Estimates, from a fitted model

Columns: ML-estimated bulk modulus [gigapascals]; ML-estimated highest phonon frequency [cm⁻¹]; ML-estimated Young's modulus [GPa]; ML-estimated formation enthalpy [eV/atom]; ML-estimated average volume per atom [Å^3]
BaCaSi0.08Ge0.92 32.6 209 45.5 -0.64 33
K2Ba3H6S3O16 36.5 2429 41.0 -2.04 13.1
MgTlO3 144 598 161 -1.69 11.8
LaRh8P5 197 424 216 -0.90 14.5
CsSi3 25.6 543 40.0 -0.10 29
MgTa2Ag2TeO10 138 883 154 -2.09 12.4
K4PbBr6 13.3 146 17.9 -1.68 35
Pd2Pb7Cl18 28.8 305 27.0 -1.11 26
NdLaO3 (space group Pnma, #62) 131 570 154 -3.74 16.0
Ti3GaC2 175 674 299 -0.89 12.5
Lu2Te3 39.4 156 58 -1.47 33
Hg0.9Mn0.1 38.8 127 21.5 0.00 23
NiH2SeO5 54 2303 76 -1.04 10.3
Sr2CeO4 98 575 135 -3.41 16.3
Na2Se3 21.4 255 28.3 -0.77 25
Pr0.98Nd0.02O2 183 546 196 -3.35 13.5
YbIO 40.5 453 60 -2.75 23
Sn8Rh3 111 221 131 -0.39 21
Al2Mo2C 174 674 251 -0.29 13.4
MnSn 62 220 107 -0.09 18.7
CsPb0.97Ba0.03F3 29.3 351 32.7 -2.62 22
Sr(RhSb3)4 95 220 120 -0.42 24
YPSe4 34.3 466 41.3 -0.99 26
Hf5Ir8 254 200 273 -0.87 16.5